monoclinic MgMnSe2 (Cm), Se_i; ML-r2SCAN+rVV10 with HSE06 band edges (remark: further charges may be stable); (+1/0) charge transition level above the VBM: 0.5 eV
tetragonal MgGa2SiN4 (I-42m), Zn_Ga; ML-DFT-HSE06 (remark: further charges may be stable); (+1/0) charge transition level above the VBM: 0.1 eV
HgGaON (Pca21), Ga on Hg's site; ML-DFT-HSE06 (remark: further charges may be stable); (+1/0) charge transition level above the VBM: 1.2 eV
cubic TiAuIn (F-43m), As_In; ML-DFT-HSE06 (remark: further charges may be stable); (+1/0) charge transition level above the VBM: 0.7 eV
rhombohedral Li4SrP2 (R-3m), Si_P; ML-r2SCAN with HSE06 band edges (remark: further charges may be stable); (+1/0) charge transition level above the VBM: 0.2 eV
hexagonal zinc monoxide (P6_3mc), N_O; ML-r2SCAN with HSE06 band edges (remark: further charges may be stable); (+1/0) charge transition level above the VBM: 0.6 eV
Cu2CdGeTe4 (I-42m), Cd on Cu's site; ML-r2SCAN with HSE06 band edges (remark: further charges may be stable); (+1/0) charge transition level above the VBM: 0.7 eV
hexagonal Sr3(YO3)P (P6_3/mmc), V_O; ML-DD-RSH-CAM (remark: further charges may be stable); (+1/0) charge transition level above the VBM: 1.5 eV
RbCuHfS3 (Cmcm), Cu on S's site; ML-DD-RSH-CAM (remark: further charges may be stable); (+1/0) charge transition level above the VBM: 1.8 eV
rhombohedral CdGa4As4S (R3m), Si_Ga; ML-DFT-HSE06 (remark: further charges may be stable); (+1/0) charge transition level above the VBM: 1.3 eV
arsenopyrite (iron arsenide sulfide), V_S; ML-r2SCAN with HSE06 band edges (remark: further charges may be stable); (+1/0) charge transition level above the VBM: 0.7 eV
CaCrSb (P42), Sb on Ca's site; ML-r2SCAN+rVV10 with HSE06 band edges (remark: further charges may be stable); (+1/0) charge transition level above the VBM: 0.4 eV
triclinic CsSbH2Cl8 (P-1), Co_Sb; ML-DD-RSH-CAM (remark: further charges may be stable); (+1/0) charge transition level above the VBM: 0.9 eV
Ba4ZrN4 (P-1), N on Zr's site; ML-DFT-HSE06 (remark: further charges may be stable); (+1/0) charge transition level above the VBM: 1.1 eV
Mg2Si2AsP3 (C2), Al on Mg's site; ML-DFT-HSE06 (remark: further charges may be stable); (+1/0) charge transition level above the VBM: 1.9 eV
hexagonal Cr2Se2ICl (P6_3cm), V_I; ML-r2SCAN+rVV10 with HSE06 band edges (remark: further charges may be stable); (+1/0) charge transition level above the VBM: 1.0 eV
rhombohedral Rb2SiTe3O12 (R-3m), Si_Te; ML-DFT-HSE06 (remark: further charges may be stable); (+1/0) charge transition level above the VBM: 0.9 eV
monoclinic Sr5SnS6 (C2/m), V_S; ML-r2SCAN+rVV10 with HSE06 band edges (remark: further charges may be stable); (+1/0) charge transition level above the VBM: 2.0 eV
orthorhombic strontium indium oxide (Pnma), H_i; ML-DD-RSH-CAM (remark: further charges may be stable); (+1/0) charge transition level above the VBM: 4.6 eV
cubic Ga7AlSb8 (F-43m), Sb_i; ML-DFT-HSE06 (remark: further charges may be stable); (+1/0) charge transition level above the VBM: 0.3 eV
beta-calcium tetraborate, O_i; ML-r2SCAN with HSE06 band edges (remark: further charges may be stable); (+1/0) charge transition level above the VBM: 1.5 eV
triclinic BiCuW2O8 (P-1), F_O; ML-DFT-HSE06 (remark: further charges may be stable); (+1/0) charge transition level above the VBM: 1.4 eV
hexagonal beryllium monoxide (P6_3mc), N_O; ML-DFT-HSE06 (remark: further charges may be stable); (+1/0) charge transition level above the VBM: 1.3 eV
triclinic Y4Zr3O12 (P-1), Y_i; ML-r2SCAN with HSE06 band edges (remark: further charges may be stable); (+1/0) charge transition level above the VBM: 5.1 eV
monoclinic Ti3O3N2 (Cm), H_i; ML-DFT-HSE06 (remark: further charges may be stable); (+1/0) charge transition level above the VBM: 2.9 eV
monoclinic K6Si2O7 (P2_1/c), F_O; ML-DFT-HSE06 (remark: further charges may be stable); (+1/0) charge transition level above the VBM: 4.4 eV
ScN (Fm-3m), interstitial H; ML-r2SCAN with HSE06 band edges (remark: further charges may be stable); (+1/0) charge transition level above the VBM: 0.9 eV
cubic Bi12HfO20 (I23), Hf_Bi; ML-r2SCAN with HSE06 band edges (remark: further charges may be stable); (+1/0) charge transition level above the VBM: 3.3 eV
MgGeO3 (R-3), interstitial Ge; ML-DFT-HSE06 (remark: further charges may be stable); (+1/0) charge transition level above the VBM: 4.5 eV
stannite Ag2CdSnS4, Cd_Ag; ML-r2SCAN+rVV10 with HSE06 band edges (remark: further charges may be stable); (+1/0) charge transition level above the VBM: 1.3 eV
orthorhombic zirconium(IV) oxide (Pbca), Cl_O; ML-DFT-HSE06 (remark: further charges may be stable); (+1/0) charge transition level above the VBM: 5.0 eV
CdGeAsP (Cc), Sc on Cd's site; ML-DFT-HSE06 (remark: further charges may be stable); (+1/0) charge transition level above the VBM: 1.0 eV